Estimates for ideal, clean interfaces

We ran estimated r²SCAN+rVV10 on TlAgTe(001) [Pnma]/C(111) [Fd-3m] and found that its separation work is 1.5 J/m^2.
When ZrOS(110) [P2_13]/Ba3As2O8(01-12) [R-3m] is calculated with estimated r²SCAN+rVV10, the separation work is 1.3 J/m^2.
We ran estimated r²SCAN+rVV10 on Fm-3m NiSi2(110) on Fd-3m ZrW2(111) and found that its separation work is 4.5 J/m^2.
We ran estimated r²SCAN+rVV10 on Cs2PtCl6(111) [Fm-3m]/CaCd2P2(0001) [P-3m1] and found that its separation work is 0.5 J/m^2.
When Rb2S3(010) [Cmc2_1]/Sr3BiN(110) [Pm-3m] is calculated with estimated r²SCAN+rVV10, the separation work is 1.1 J/m^2.
We ran estimated r²SCAN+rVV10 on In(001) [I4/mmm]/Ca2Si(001) [Pnma] (remark: this method failed a lab check: work of separation) and found that its separation work is 1.3 J/m^2.